Rough figures, taken from calculations and perturbed at random

With approximate HSE06, we obtain for the Al-on-Si substitution next to N on the O sublattice in zircon (ZrSiO4) (remark: Al_Si–N_O(+6) has rearranged away from the named sites; Al_Si–N_O(+6) may not be converged; N_O(+5) can rearrange into a lower defect; N_O(+5) may not be converged; the host may rearrange around N_O(+5)) a binding energy (positive if they attract) (Al_Si(+1) + N_O(+5) → Al_Si–N_O(+6)) of 5.93 eV.

Calculations on Sn on In's site next to Zn on Ga's site in In0.5Ga0.5As, with In and Ga in alternate (001) planes (the real alloy is mostly random) with approximate HSE06 yield a binding energy (positive if they attract) (Sn_In(+1) + Zn_Ga(-1) → Sn_In–Zn_Ga(0)) of 0.64 eV.

With approximate HSE06, we obtain for interstitial H next to interstitial H in theta-Al2O3 a binding energy (attraction positive) for H_i(-1) + H_i(-1) → H_i–H_i(-2) of -0.19 eV.

Calculations on Ga on Al's site next to Ge on Al's site in wurtzite AlN with approximate HSE06 yield a binding energy (positive if they attract) (Fermi level at the conduction band's bottom) of 0.24 eV.

With approximate HSE06, we obtain for the S_Si-Cl_i pair in Si-I a binding energy when E_F lies at the valence band's top of 0.48 eV.

With approximate HSE06, we obtain for substitutional Al on the Ti site directly beside Y occupying one Ti site in anatase TiO2 (remark: the host may rearrange around Y_Ti(+1)) a binding energy (attraction positive) for Al_Ti(-1) + Y_Ti(+1) → Al_Ti–Y_Ti(0) of 0.52 eV.

With approximate HSE06, we obtain for a complex of a Zr_Hf substitution and a missing O atom in HfO2 [Pca21] a pair binding energy (Zr_Hf(0) + v_O(+1) → Zr_Hf–v_O(+1)) of 0.03 eV.

Calculations on the nearest-neighbour configuration of Hf occupying one Si site and a single Hf atom replacing Si in α-quartz SiO2 with approximate HSE06 yield a pair binding energy (Hf_Si(-1) + Hf_Si(0) → Hf_Si–Hf_Si(-1)) of 0.24 eV.

Calculations on Sn on Ge's site next to interstitial O in SiGe, ordered as zinc blende (the real alloy is random) with approximate HSE06 (remark: Sn_Ge–O_i(0) can rearrange into a lower defect; Sn_Ge(0) can rearrange into a lower defect) yield a binding energy for Sn_Ge(0) + O_i(0) → Sn_Ge–O_i(0) of 0.19 eV.

Calculations on the first-neighbour pair formed by the Mg-on-Zr substitution and one H atom in an interstitial position in monoclinic ZrO2 [P21/c] with approximate HSE06 yield a pair binding energy (Mg_Zr(-2) + H_i(+1) → Mg_Zr–H_i(-1)) of 1.23 eV.

With approximate HSE06, we obtain for the 1NN complex of Zr on the La sublattice with the O monovacancy in hexagonal La2O3 (remark: a level of Zr_La(0) may be missing) a E_B (neutral) of -0.66 eV.

Calculations on the Si-on-In substitution in the first coordination shell of a single Ga atom replacing In in bixbyite In2O3 with approximate HSE06 yield a complex binding energy for total charge +1 of -0.11 eV.

Calculations on substitutional Al on the Si sublattice paired with N in place of one O atom in HfSiO4 [I41/amd] with approximate HSE06 yield a binding energy (positive if they attract) (Al_Si(-1) + N_O(+4) → Al_Si–N_O(+3)) of 4.28 eV.

With approximate HSE06, we obtain for a vacant Ga site adjacent to substitutional C on the As site in ZB GaAs (remark: C_As–v_Ga can rearrange into a lower defect; v_Ga can rearrange into a lower defect) a binding energy when E_F lies at the conduction band's bottom of -1.35 eV.

With approximate HSE06, we obtain for a complex of Mg at a Zn site and an O atom at an interstitial site in InGaZnO4 [P2/m] (an ordered alloy) an energy released by the reaction Mg_Zn(0) + O_i(+1) + h⁺ → Mg_Zn–O_i(+2) of 0.17 eV.

With approximate HSE06, we obtain for Be occupying one B site as a nearest neighbour of the Mg_B substitutional defect in bulk hexagonal BN (remark: Be_B–Mg_B(0) has rearranged away from the named sites) a binding energy (positive if they attract) (between neutral defects) of 1.71 eV.

Calculations on Li at a site normally held by Ga and the Al-on-Ga substitution side by side in monoclinic Ga2O3 with approximate HSE06 yield a E_B (neutral) of 0.25 eV.

With approximate HSE06, we obtain for the Al-on-Zn substitution directly beside interstitial H in wurtzite ZnO [P63mc] a binding energy (positive if they attract) (Al_Zn(+1) + H_i(+1) → Al_Zn–H_i(+2)) of -0.43 eV.

With approximate HSE06, we obtain for the Bi_Ge-Si_Ge complex in germanium an energy released by the reaction Bi_Ge(+1) + Si_Ge(0) → Bi_Ge–Si_Ge(+1) of 0.06 eV.

With approximate HSE06, we obtain for Al on Si's site next to interstitial H in 3C-SiC (remark: Al_Si(0) may not be converged) a binding energy for E_F pinned at the valence band's top of 1.14 eV.

With approximate HSE06, we obtain for the nearest-neighbour pair of an extra F atom between lattice sites and Al at a site normally held by Ga in wurtzite GaN (remark: Al_Ga–F_i can rearrange into a lower defect; F_i can rearrange into a lower defect) a binding energy evaluated at the valence band's top of 0.1 eV.

Calculations on the C_Si-H_i complex in β-Si3N4 with approximate HSE06 yield a binding energy (positive if they attract) (Fermi level at the valence band's top) of 0.76 eV.

With approximate HSE06, we obtain for Ta on Mo's site next to a vacancy of Mo in 2H-MoS2 [P63/mmc] a binding energy (positive if they attract) (Ta_Mo(-1) + v_Mo(0) → Ta_Mo–v_Mo(-1)) of 0.43 eV.

With approximate HSE06, we obtain for the nearest-neighbour pair of H at an interstitial site and a vacant C site in diamond (C) a binding energy of the pair in charge state -1 of 5.94 eV.